Approximate values from a learned model for materials that may not exist (not simulated directly)

compound, functional, remark, result
Sr(111)/CrB-structured NbB(111) interface, ML-r2SCAN+rVV10, this method failed a lab check, work of separation 1.95 J/m²
amorphous Al39Hf31Si30 oxynitride with 26% N, ML-r²SCAN, a learned potential made the glass, static dielectric constant 11.3